Estimates, from a fitted model

# ML-estimated volume per atom [Å^3]; ML-estimated Debye θ [K]; ML-estimated formation enthalpy [eV/atom]; ML-estimated hardness [GPa]; ML-estimated thermal conductivity [W/(m K)]
LiBaAs$_{3}$O$_{9}$, 13.59 370 -1.9 4.38 1.82
PtW$_{3}$Cl$_{7}$, 23.4 155 -0.9 2.16 1.90
Cd(ZnP)$_{2}$, 18.86 287 -0.30 2.74 2.15
C5H8O2TeBr4, 15.46 170 -0.29 1.08 1.39
HgH$_{2}$C$_{2}$SIN$_{3}$, 17.17 154 0.13 1.11 1.06
K$_{1.96}$Ag$_{0.04}$ZnCr$_{4}$H$_{4}$O$_{16}$, 13.51 310 -1.6 2.68 1.52
SrGa$_{1.9}$Al$_{0.1}$Si$_{2}$O$_{8}$, 13.90 436 -2.9 7.0 2.43
RbTi3NiS3N3, 17.04 349 -1.3 5.9 2.67